Compound & Symmetry & Theory & Remark & Result \\
\hline
amorphous Zr$_{0.76}$Ti$_{0.24}$O$_{2}$ & - & ML-r2SCAN with HSE06's shift & a learned potential made the glass; this method failed a lab check & estimated optical gap E$_{opt}$ from Tauc extrapolation 4.40 eV \\
TaAgP$_{2}$Se$_{6}$ bilayer & - & ML-r2SCAN+rVV10 & this method failed a lab check & W$_{sep}$ 0.274 J m-2 \\
amorphous Ba$_{0.62}$Si$_{0.2}$Hf$_{0.18}$O$_{1.38}$ & - & ML-r2SCAN with HSE06's shift & a learned potential made the glass; this method failed a lab check & estimated optical gap E$_{opt}$ from Tauc extrapolation 4.98 eV \\
orthorhombic perovskite-type CaTiO$_{3}$ (001)–Os (0001) interface & - & ML-r2SCAN+rVV10 with HSE06 band edges & - & Schottky barrier to the conduction band 0.34 eV \\
tetragonal trinickel phosphide & I$\bar{4}$, tetragonal & ML-r2SCAN, from the Fermi surface & - & mean plasma energy ħω_p 2.62 eV \\
tetragonal Y$_{2}$TeO$_{6}$ & P4$_{2}$/mnm, tetragonal & ML-r2SCAN+U & - & average linear thermal expansion coefficient at room temperature 3.4 10⁻⁶/K \\
diamond (001)/PtSi interface & - & ML-r2SCAN with HSE06 band edges & this method failed a lab check & Schottky barrier to the conduction band 4.72 eV \\
ZnO (000$\bar{1}$)/CuS interface & - & ML-r2SCAN with HSE06 band edges & this method failed a lab check & Schottky barrier to the conduction band 1.25 eV \\